Q: What does ML-r2SCAN give for Mn3Co2Si3 (Cmcm)?
A: The relative change in magnetic moment per unit volumetric strain, (dM/M)/(dV/V) is 1.07.